Estimates, from a fitted model

Columns: ML-estimated energy gap [eV]; ML-estimated high-frequency relative permittivity; ML-estimated dielectric constant; ML-estimated average volume per atom [Å³]
AgLaSe<sub>4</sub>Si (P2<sub>1</sub>/c, #14), 2.43, 7.3, 14, 25
Ca<sub>2</sub>KO<sub>10</sub>Ta<sub>3</sub> (Pna2<sub>1</sub>, #33), 4.05, 3.84, 46, 13.8
Bi<sub>2</sub>Cu<sub>2</sub>O<sub>5</sub>, 1.57, 6.0, 20, 13.6
As<sub>2.263</sub>Cr<sub>0.3018</sub>Fe<sub>0.0262</sub>Ti<sub>0.407</sub>O<sub>5</sub>, 2.22, 4.01, 14, 14.6
SiZn4Se6, 2.73, 6.3, 10, 23
C<sub>2</sub>OP<sub>2</sub>, 3.00, 3.52, 4.3, 18.9
PS<sub>4</sub>Sc, 2.52, 5.4, 9, 22
AlLiO<sub>6</sub>Se<sub>2</sub>, 5.76, 3.23, 8, 12.0
BaIn<sub>2</sub>S<sub>6</sub>Si (P1, #1), 3.12, 5.3, 13, 24
Al<sub>2</sub>PdBr<sub>0.25</sub>Cl<sub>7.75</sub>, 2.66, 2.86, 3.8, 27
Al<sub>0.96</sub>Fe<sub>0.04</sub>F<sub>3</sub> (R-3c, #167), 6.35, 1.84, 5.0, 11.1
Ce<sub>2</sub>O<sub>4</sub>Te, 2.51, 4.62, 16, 16.6
BaFe<sub>2</sub>O<sub>2</sub>, 1.26, 5.7, 18, 15.3
La<sub>0.2</sub>Y<sub>0.8</sub>ZnAsO, 1.70, 9.1, 23, 17.7
Bi<sub>2</sub>Cl<sub>2</sub>CrO<sub>11</sub>, 2.95, 3.96, 16, 14.8
Dy0.94Tb0.06VO4, 3.68, 3.99, 11, 13.4
BaTe<sub>0.97</sub>Rh<sub>0.03</sub>, 2.95, 5.5, 11, 42
Fe<sub>5</sub>La<sub>3</sub>Se<sub>12</sub>, 0.36, 9.9, 21, 23
SrLaAgTe2S, 1.83, 7.3, 15, 29
Ni<sub>5</sub>O<sub>6</sub>Zn (C2/m, #12), 3.77, 4.91, 13, 9.3
SrC<sub>0.98</sub>Ge<sub>0.02</sub>N<sub>2</sub>, 4.27, 3.09, 8.0, 16.6
FeSeBi, 0.18, 23.0, 33, 21
AsCsSr, 1.32, 6.2, 13, 38
Na3GdAs2, 1.01, 8.8, 18, 24
Br<sub>4</sub>Gd<sub>2</sub>Ge<sub>6</sub>O<sub>14</sub>Te<sub>5</sub>, 2.89, 4.44, 11, 20
GaTe<sub>7</sub>Y<sub>3</sub>Zn, 0.99, 8.6, 15, 30
FeGe<sub>3</sub>Rb<sub>2</sub>Se<sub>8</sub> (P2<sub>1</sub>, #4), 1.84, 5.5, 9, 29
Ge<sub>2</sub>Li<sub>3</sub>Na<sub>3</sub>Se<sub>13</sub>Sn<sub>3</sub>, 2.13, 5.5, 10, 27
KO<sub>6</sub>ScTi<sub>2</sub>, 3.39, 4.46, 76, 12.2
BaCu<sub>0.05</sub>Ag<sub>1.95</sub>GeSe<sub>4</sub>, 1.56, 6.9, 12, 27
KS<sub>2</sub>Tl, 2.26, 5.3, 11, 26
Be<sub>0.4</sub>Zn<sub>0.6</sub>Cu<sub>2</sub>SnS<sub>4</sub>, 1.53, 7.2, 10, 19.3